Estimates, from a fitted model

Columns: ML-estimated lattice thermal conductivity [W/(m K)]; ML-estimated volume per atom [Å³]; ML-estimated thermal conductivity k [W/(m K)]
Ba0.344Nb0.516CoSb = 3.3 20 4.20
GeO = 8 15.0 6.4
MnNiSb3YYb = 1.9 23 2.40
MgPSm = 5.4 22 2.94
OSSi = 8 19.6 6.9
Au5Tm3 = 2.8 20 38.3
B3Ir4 = 4.8 11.3 15.4
Sr0.2225La0.6675Fe4Sb12.02 = 1.4 23 1.74
TaBi2I = 2.1 30 3.02
Y0.94Er0.06Ge2Rh2 = 5.7 17.2 18.6
Pb0.96Sn0.04S = 1.5 26 1.65
CuTe2V = 2.3 22 2.31
TeAs2Ru = 5.1 20 5.7
Nb0.85CoO0.04Sb0.96 = 4.2 17.4 6.9
LaZn2Pt2 = 2.9 19.2 29.6
NbSe = 14 17.6 20.6
Dy0.7Hg0.3GeRh = 2.7 17.9 9.9
Sr2Zn15AsRu4 = 2.1 16.5 10.3
hexagonal LiPtSb (P-62m, #189) = 2.0 18.0 17.8
Cu2Se8Ta11 = 4.5 19.2 3.89
SbVW = 6.8 17.5 8.8
trigonal HfSSe (P-3m1, #164) = 5.5 24 6.0
Sr0.94Fe4Sb10.872Sn1.208 = 1.5 23 1.56
As6Ba5Ga2 = 1.0 31 0.95
Ga3NaS5 = 2.7 22 2.08
BCe = 16 18.1 17.3
FeP1.75As0.25Te = 6.7 18.0 5.3
Mn3Ni3PSe2 = 3.5 14.6 3.63
Sr0.658Nb0.282Fe4Sb12.08 = 1.5 22 1.71
CoLi6Sb2 = 2.5 17.0 3.15
rhombohedral Cu0.01Bi2Te2Se0.1S0.9 (R-3m, #166) = 0.73 31 0.69
In0.6Sc1.4Zr2O7 = 2.4 11.9 1.98